{"compound": "In0.25Al0.75Sb/Zn0.1875Cd0.4375Mg0.375Te on CdTe(110)", "method": "ML-HSE06 + spin-orbit coupling", "remark": "this method failed a lab check", "barrier height for electrons going from In0.25Al0.75Sb to Zn0.1875Cd0.4375Mg0.375Te [eV]": 0.03}
{"compound": "Al0.375Ga0.625As/Zn0.9375Mg0.0625Se on In0.55Ga0.45As(001)", "method": "ML-HSE06 + spin-orbit coupling", "remark": "this method failed a lab check", "barrier height for electrons going from Al0.375Ga0.625As to Zn0.9375Mg0.0625Se [eV]": -0.03}
{"compound": "Ge/Al0.5Ga0.5As0.75Sb0.25 heterostructure grown on In0.625Al0.375As(001)", "method": "ML-HSE06 + spin-orbit coupling", "remark": "this method failed a lab check", "barrier height for electrons going from Ge to Al0.5Ga0.5As0.75Sb0.25 [eV]": 0.60}
{"compound": "ZnSe/MgS0.5Se0.375Te0.125 on InP(001)", "method": "ML-HSE06 + spin-orbit coupling", "remark": "this method failed a lab check", "barrier height for electrons going from ZnSe to MgS0.5Se0.375Te0.125 [eV]": 0.60}
{"compound": "InxAl1−xN (x = 0.25)/In0.25Al0.4375Ga0.3125N heterostructure grown on GaN(0001)", "method": "ML-HSE06 + spin-orbit coupling", "remark": "this method failed a lab check", "barrier height for electrons going from In0.25Al0.75N to In0.25Al0.4375Ga0.3125N [eV]": -0.29}
{"compound": "InxAl1−xAs (x = 0.4375)/AlSb heterostructure grown on GaAs0.0625Sb0.9375(001)", "method": "ML-HSE06 + spin-orbit coupling", "remark": "this method failed a lab check", "barrier height for electrons going from In0.4375Al0.5625As to AlSb [eV]": 0.69}
{"compound": "Si1−xGex (x = 0.78125)/Si heterostructure grown on Si0.5Ge0.5(110)", "method": "ML-HSE06 + spin-orbit coupling", "remark": "this method failed a lab check", "barrier height for electrons going from Si0.21875Ge0.78125 to Si [eV]": -0.40}
{"compound": "InAs0.5625P0.4375/AlSb on GaSb(001)", "method": "ML-HSE06 + spin-orbit coupling", "remark": "this method failed a lab check", "barrier height for electrons going from InAs0.5625P0.4375 to AlSb [eV]": 1.21}
{"compound": "AlxGa1−xSb (x = 0.9375)/InP1−xSbx (x = 0.375) heterostructure grown on Zn0.875Cd0.125Te(001)", "method": "ML-HSE06 + spin-orbit coupling", "remark": "this method failed a lab check", "barrier height for electrons going from Al0.9375Ga0.0625Sb to InP0.625Sb0.375 [eV]": -1.00}
{"compound": "In0.5Al0.5As0.5625Sb0.4375/InxAl1−xAs (x = 0.625) heterostructure grown on GaSb(001)", "method": "ML-HSE06 + spin-orbit coupling", "remark": "this method failed a lab check", "barrier height for electrons going from In0.5Al0.5As0.5625Sb0.4375 to In0.625Al0.375As [eV]": -0.37}
{"compound": "GaP1−xSbx (x = 0.3125)/In0.3125Al0.25Ga0.4375P heterostructure grown on InP(001)", "method": "ML-HSE06 + spin-orbit coupling", "remark": "this method failed a lab check", "barrier height for electrons going from GaP0.6875Sb0.3125 to In0.3125Al0.25Ga0.4375P [eV]": 0.06}
{"compound": "AlAs1−xPx (x = 0.75)/AlAs heterostructure grown on InP(001)", "method": "ML-HSE06 + spin-orbit coupling", "remark": "this method failed a lab check", "barrier height for electrons going from AlAs0.25P0.75 to AlAs [eV]": 0.31}
{"compound": "ZnxCd1−xSe (x = 0.4375)/Al0.75Ga0.25As0.375Sb0.625 heterostructure grown on InP(001)", "method": "ML-HSE06 + spin-orbit coupling", "remark": "this method failed a lab check", "barrier height for electrons going from Zn0.4375Cd0.5625Se to Al0.75Ga0.25As0.375Sb0.625 [eV]": 0.92}
{"compound": "InxAl1−xP (x = 0.0625)/AlxGa1−xP (x = 0.25) heterostructure grown on AlP(001)", "method": "ML-HSE06 + spin-orbit coupling", "remark": "this method failed a lab check", "barrier height for electrons going from In0.0625Al0.9375P to Al0.25Ga0.75P [eV]": 0.39}
{"compound": "In0.5625Al0.375Ga0.0625As/InAs heterostructure grown on InP(001)", "method": "ML-HSE06 + spin-orbit coupling", "remark": "this method failed a lab check", "barrier height for electrons going from In0.5625Al0.375Ga0.0625As to InAs [eV]": -0.52}
{"compound": "AlAs0.4375P0.5625/In0.75Al0.1875Ga0.0625P on GaAs(110)", "method": "ML-HSE06 + spin-orbit coupling", "remark": "this method failed a lab check", "barrier height for electrons going from AlAs0.4375P0.5625 to In0.75Al0.1875Ga0.0625P [eV]": 0.16}
{"compound": "Al0.375Ga0.625As0.875P0.125/In0.625Al0.125Ga0.25P heterostructure grown on GaAs(001)", "method": "ML-HSE06 + spin-orbit coupling", "remark": "this method failed a lab check", "barrier height for electrons going from Al0.375Ga0.625As0.875P0.125 to In0.625Al0.125Ga0.25P [eV]": -0.21}
{"compound": "InxGa1−xP (x = 0.125)/AlxGa1−xP (x = 0.5) heterostructure grown on Al0.5Ga0.5As0.75Sb0.25(001)", "method": "ML-HSE06 + spin-orbit coupling", "remark": "this method failed a lab check", "barrier height for electrons going from In0.125Ga0.875P to Al0.5Ga0.5P [eV]": -0.14}
{"compound": "Sn0.125Ge0.875/In0.6875Ga0.3125P on GaAs(001)", "method": "ML-HSE06 + spin-orbit coupling", "remark": "this method failed a lab check", "barrier height for electrons going from Sn0.125Ge0.875 to In0.6875Ga0.3125P [eV]": 0.11}
{"compound": "GaP1−xSbx (x = 0.625)/Al0.1875Ga0.8125As0.625P0.375 heterostructure grown on InP(110)", "method": "ML-HSE06 + spin-orbit coupling", "remark": "this method failed a lab check", "barrier height for electrons going from GaP0.375Sb0.625 to Al0.1875Ga0.8125As0.625P0.375 [eV]": -0.35}
{"compound": "Si/Cd0.625Mg0.375S on Si0.25Ge0.75(001)", "method": "ML-HSE06 + spin-orbit coupling", "remark": "this method failed a lab check", "barrier height for electrons going from Si to Cd0.625Mg0.375S [eV]": 0.23}
{"compound": "Zn0.3125Cd0.6875Se/AlSb on InAs(001)", "method": "ML-HSE06 + spin-orbit coupling", "remark": "this method failed a lab check", "barrier height for electrons going from Zn0.3125Cd0.6875Se to AlSb [eV]": 1.14}
{"compound": "In0.1875Ga0.8125As/In0.1875Al0.0625Ga0.75As0.375P0.625 on AlAs(001)", "method": "ML-HSE06 + spin-orbit coupling", "remark": "this method failed a lab check", "barrier height for electrons going from In0.1875Ga0.8125As to In0.1875Al0.0625Ga0.75As0.375P0.625 [eV]": 0.41}
{"compound": "CdS/InxGa1−xP (x = 0.3125) heterostructure grown on GaAs(001)", "method": "ML-HSE06 + spin-orbit coupling", "remark": "this method failed a lab check", "barrier height for electrons going from CdS to In0.3125Ga0.6875P [eV]": 0.83}
{"compound": "MgS0.8125Se0.1875/Si0.78125Ge0.21875 on Si(001)", "method": "ML-HSE06 + spin-orbit coupling", "remark": "this method failed a lab check", "barrier height for electrons going from MgS0.8125Se0.1875 to Si0.78125Ge0.21875 [eV]": -0.45}
{"compound": "InxGa1−xAs (x = 0.375)/InxGa1−xP (x = 0.25) heterostructure grown on InAs(110)", "method": "ML-HSE06 + spin-orbit coupling", "remark": "this method failed a lab check", "barrier height for electrons going from In0.375Ga0.625As to In0.25Ga0.75P [eV]": 0.37}
{"compound": "In0.1875Al0.3125Ga0.5As/Hg0.5625Zn0.125Mg0.3125S0.875Se0.125 heterostructure grown on AlAs(001)", "method": "ML-HSE06 + spin-orbit coupling", "remark": "this method failed a lab check", "barrier height for electrons going from In0.1875Al0.3125Ga0.5As to Hg0.5625Zn0.125Mg0.3125S0.875Se0.125 [eV]": -0.93}
{"compound": "InAs1−xPx (x = 0.9375)/InAs heterostructure grown on In0.25Al0.75As(001)", "method": "ML-HSE06 + spin-orbit coupling", "remark": "this method failed a lab check", "barrier height for electrons going from InAs0.0625P0.9375 to InAs [eV]": -0.44}
{"compound": "Zn0.875Mg0.125Se0.9375Te0.0625/In0.125Al0.625Ga0.25As0.375P0.625 heterostructure grown on AlAs0.6875P0.3125(001)", "method": "ML-HSE06 + spin-orbit coupling", "remark": "this method failed a lab check", "barrier height for electrons going from Zn0.875Mg0.125Se0.9375Te0.0625 to In0.125Al0.625Ga0.25As0.375P0.625 [eV]": 0.06}
{"compound": "InxGa1−xAs (x = 0.6875)/GaAs1−xPx (x = 0.6875) heterostructure grown on InP(001)", "method": "ML-HSE06 + spin-orbit coupling", "remark": "this method failed a lab check", "barrier height for electrons going from In0.6875Ga0.3125As to GaAs0.3125P0.6875 [eV]": 0.53}
{"compound": "In0.3125Al0.6875P/Hg0.1875Mg0.8125S0.6875Se0.3125 on GaAs(001)", "method": "ML-HSE06 + spin-orbit coupling", "remark": "this method failed a lab check", "barrier height for electrons going from In0.3125Al0.6875P to Hg0.1875Mg0.8125S0.6875Se0.3125 [eV]": -0.25}
{"compound": "InAs/InxAl1−xSb (x = 0.0625) heterostructure grown on InAs(001)", "method": "ML-HSE06 + spin-orbit coupling", "remark": "this method failed a lab check", "barrier height for electrons going from InAs to In0.0625Al0.9375Sb [eV]": 1.36}